Properties predicted by machine learning for materials that may not exist

* Y3Hf6ZrFeCo7 in I4/mmm: ML-r2SCAN meta-GGA plasma energy 3.12 eV
* SrMoO4(001)/GeSe(100) interface: ML-r2SCAN+rVV10 (remark: this method failed a lab check) work of separation W_sep 0.35 J m-2
* NbCd4Rh in Cm: ML-r2SCAN meta-GGA enthalpy of formation -0.08 eV/atom
* Pd4Se in P-421c: ML-r2SCAN meta-GGA α_V/3 at 300 K 14.5 ppm/K
* Sr24Nb15TeO64 in R3m: ML-r2SCAN meta-GGA enthalpy of formation -3.12 eV/atom
* MoNi4 contact to SiGe(110): ML-r2SCAN with HSE06 band edges (remark: this method failed a lab check) barrier height Φ_Bn 0.71 eV
* junction between Hg0.5Zn0.125Mg0.375S0.375Se0.5Te0.125 and GaAs1−xSbx (x = 0.625), (001) orientation, at the in-plane lattice constant of InP: ML-HSE06 + SOC (remark: this method failed a lab check) conduction-band offset (GaAs0.375Sb0.625 minus Hg0.5Zn0.125Mg0.375S0.375Se0.5Te0.125) 0.59 eV
* (B,Ta)O_x-inserted amorphous SiO2/HfO2 (inserted cations: 75% B, 25% Ta): ML-r2SCAN meta-GGA (remark: a learned potential made the glass; this method failed a lab check; the HfO2 is largely crystalline) Vth change -0.218 V
* Na2Zr2CrPbO10 in Fmm2: ML-r2SCAN meta-GGA ε_s 18.8
* Ba2RaH12N3Cl9 in Cc, (20-1) facet: ML-r2SCAN meta-GGA valence band maximum below the vacuum level 7.07 eV
* C19H17NS in P-31m: ML-r2SCAN+rVV10 shear modulus 5.1 GPa
* Hg2Br3Cl in Cm: ML-HSE06 hybrid DFT estimated band gap 3.20 eV
* HfSe3 in P21/m, Ge dopant on a Se site (Ge_Se), in the growth that favours it most: ML-r2SCAN+rVV10 with HSE06 band edges (remark: further charges may be stable) defect formation energy E^f for a mid-gap Fermi level 2.18 eV
* a-As3Te2: ML-r2SCAN+D3 (remark: a learned potential made the glass) formation energy E_f 0.12 eV/atom
* Pd5Ag2Si3 in P4/mmm: ML-r2SCAN meta-GGA shear modulus 40.1 GPa
* a-S-Ge-Si (13 at.% Ge and 7 at.% Si, balance S): ML-r2SCAN meta-GGA (remark: a learned potential made the glass) low-frequency dielectric constant 5.02